Output of a DFT surrogate for known or invented materials.

ML-r2SCAN meta-GGA run on VNi3 on Si(001), with segregated H finished: energy per unit interface area = 0.13 J m⁻²
ML-r2SCAN meta-GGA run on Si (100)–Cr3Ga interface, with Te segregated at the interface finished: energy per unit interface area = 1.43 J m⁻²
ML-r2SCAN meta-GGA run on CdZnTe2 (001)–Zr3In interface finished: energy per unit interface area = 0.00 J m⁻²
ML-r2SCAN meta-GGA run on CdTe (001)–YPt3 interface finished: energy per unit interface area = 0.40 J m⁻²
ML-r2SCAN meta-GGA run on ScB12 on Ge(111) finished: energy per unit interface area = 1.44 J m⁻²
ML-r2SCAN meta-GGA run on H-terminated diamond (100)–Au3In interface finished: energy per unit interface area = 0.63 J m⁻²
ML-r2SCAN meta-GGA run on 6H-SiC (000-1)–Fe interface finished: energy per unit interface area = 4.30 J m⁻²
ML-r2SCAN meta-GGA run on BP (110)–YIn interface finished: energy per unit interface area = 0.20 J m⁻²
ML-r2SCAN meta-GGA run on GaN (0001)–TiGa3 interface finished: energy per unit interface area = 0.66 J m⁻²
ML-r2SCAN meta-GGA run on YPt3 on InAlAs2(001) finished: energy per unit interface area = 0.26 J m⁻²
ML-r2SCAN meta-GGA run on AlGaAs2 (001)–Ti3SiC2 interface finished: energy per unit interface area = -0.70 J m⁻²
ML-r2SCAN meta-GGA run on BAs (001)–HfGe interface finished: energy per unit interface area = 0.88 J m⁻²
ML-r2SCAN meta-GGA run on ZnS (001)–NiSb2 interface finished: energy per unit interface area = 1.01 J m⁻²
ML-r2SCAN meta-GGA run on Si (111)–GdB6 interface finished: energy per unit interface area = 1.23 J m⁻²
ML-r2SCAN meta-GGA run on diamond (111)–NbIr3 interface finished: energy per unit interface area = 4.06 J m⁻²
ML-r2SCAN meta-GGA run on ZnO (10-10)–VNi3 interface finished: energy per unit interface area = 1.35 J m⁻²
ML-r2SCAN meta-GGA run on InAlAs2 (110)–YGa2 interface finished: energy per unit interface area = 0.21 J m⁻²
ML-r2SCAN meta-GGA run on AlP (110)–Mg3La interface finished: energy per unit interface area = -0.29 J m⁻²
ML-r2SCAN meta-GGA run on AlSb (001)–WSi2 interface finished: energy per unit interface area = 2.00 J m⁻²
ML-r2SCAN meta-GGA run on InGaP2 (110)–IrSn2 interface finished: energy per unit interface area = 0.85 J m⁻²
ML-r2SCAN meta-GGA run on GaN (10-10)–TiIr interface finished: energy per unit interface area = 0.29 J m⁻²
ML-r2SCAN meta-GGA run on SiGe (110)–MgPd interface finished: energy per unit interface area = 0.58 J m⁻²
ML-r2SCAN meta-GGA run on AlGaAs2 (001)–Sm interface finished: energy per unit interface area = -3.07 J m⁻²
ML-r2SCAN meta-GGA run on SiGe (110)–Zr2Rh interface finished: energy per unit interface area = -0.38 J m⁻²
ML-r2SCAN meta-GGA run on AlGaN2 (0001)–MoP interface finished: energy per unit interface area = 1.35 J m⁻²
ML-r2SCAN meta-GGA run on CdSe (0001)–PdCoO2 interface finished: energy per unit interface area = -1.10 J m⁻²
ML-r2SCAN meta-GGA run on Si (110)–PtAl2 interface finished: energy per unit interface area = 0.98 J m⁻²
ML-r2SCAN meta-GGA run on GaN (000-1)–Rh2Si interface finished: energy per unit interface area = 1.81 J m⁻²
ML-r2SCAN meta-GGA run on Cd2SeTe (001)–Co2Si interface finished: energy per unit interface area = 1.55 J m⁻²
ML-r2SCAN meta-GGA run on AlSb (110)–YCu2 interface finished: energy per unit interface area = -0.31 J m⁻²
ML-r2SCAN meta-GGA run on CdTe (001)–NbIr interface finished: energy per unit interface area = 1.12 J m⁻²
ML-r2SCAN meta-GGA run on AlGaSb2 (110)–Rh2Sb interface finished: energy per unit interface area = -0.01 J m⁻²